Compound; Space group; System; Method; Remark; Transition level above valence band (+1/0) [eV]
cubic ordered ZnTe0.125Se0.875; F-43m; Al_Zn defect; ML-HSE; further charges may be stable; 2.12